Formula; Space group; Functional; Result
tetragonal AlBi4Rh5; P4/mmm, tetragonal; ML-DFT-r2SCAN; plasma energy 4.2 eV
orthorhombic N5TiZr3; Cmcm, orthorhombic; ML-DFT-r2SCAN; plasma energy 2.8 eV
orthorhombic CrRu5Ti6; Immm, orthorhombic; ML-DFT-r2SCAN; plasma energy 4.0 eV
cubic GeMg3Ni2; Fd-3m, cubic; ML-DFT-r2SCAN; plasma energy 3.8 eV
orthorhombic As2Ni3Rh3Zn2; Imm2, orthorhombic; ML-DFT-r2SCAN; plasma energy 3.5 eV
TbMn2Si2; I4/mmm; ML-DFT-r2SCAN; plasma energy 2.6 eV
cubic BePd6Th2; Fm-3m, cubic; ML-DFT-r2SCAN; plasma energy 3.6 eV
monoclinic Ga5Ni2; C2/c, monoclinic; ML-DFT-r2SCAN; plasma energy 4.6 eV
triclinic Hf12N14ThZr5; P1, triclinic; ML-DFT-r2SCAN; plasma energy ħω_p (r2SCAN) 3.0 eV
SrBaLa2; P63/mcm; ML-DFT-r2SCAN; plasma energy 1.7 eV
tetragonal Fe3IrPt2; P4/mmm, tetragonal; ML-DFT-r2SCAN; plasma energy 4.5 eV
hexagonal Al3Yb; P6_3/mmc, hexagonal; ML-DFT-r2SCAN; plasma energy 3.4 eV
rhombohedral IrMg2Si; R3m, rhombohedral; ML-DFT-r2SCAN; plasma energy 5.7 eV
orthorhombic Ir5SbSc6; Cmmm, orthorhombic; ML-DFT-r2SCAN; plasma energy 3.0 eV
orthorhombic AgNi2Pd6; Pnnm, orthorhombic; ML-DFT-r2SCAN; plasma energy 4.9 eV
orthorhombic HoMo; Pbcm, orthorhombic; ML-DFT-r2SCAN; plasma energy 2.6 eV
Pd2CuIn; Pmmn; ML-DFT-r2SCAN; plasma energy 7.0 eV
Sc4CoAg2Bi6Pd5; P-43m; ML-r²SCAN+rVV10; plasma energy 2.6 eV
CaPa3ZnGe10; P63/mmc; ML-DFT-r2SCAN; plasma energy ħω_p (r2SCAN) 2.5 eV
hexagonal In3LaSc5; P-62m, hexagonal; ML-DFT-r2SCAN; plasma energy 1.9 eV
monoclinic Bi3Ir2Pd3Pt; C2/m, monoclinic; ML-DFT-r2SCAN; plasma energy 3.5 eV
orthorhombic Au5SnY6; Cmmm, orthorhombic; ML-DFT-r2SCAN; plasma energy 3.5 eV
hexagonal C2GaSiTi4; P-6m2, hexagonal; ML-DFT-r2SCAN; plasma energy 3.8 eV
monoclinic GaInSr2; P2_1/m, monoclinic; ML-DFT-r2SCAN; plasma energy 2.1 eV
hexagonal La3Sb5Sc; P6_3/mcm, hexagonal; ML-r²SCAN+rVV10; plasma energy 3.4 eV
monoclinic AsTe6Ti2; C2/m, monoclinic; ML-r²SCAN+rVV10; plasma energy 2.4 eV
tetragonal Al10Ca3Ni12Pt4Si3; P4/mmm, tetragonal; ML-DFT-r2SCAN; plasma energy 4.0 eV
ThCoIn5; P4/mmm; ML-DFT-r2SCAN; plasma energy ħω_p (r2SCAN) 4.1 eV
tetragonal CoIn2Pt; P4mm, tetragonal; ML-DFT-r2SCAN; plasma energy 5.1 eV
rhombohedral Ag7Au2Cs6Mg4; R-3m, rhombohedral; ML-DFT-r2SCAN; plasma energy 2.6 eV
rhombohedral AgCaMg2Mn4Sr11; R3, rhombohedral; ML-DFT-r2SCAN; plasma energy 1.5 eV
orthorhombic Cu2PbTm2; Cmmm, orthorhombic; ML-DFT-r2SCAN; plasma energy 4.8 eV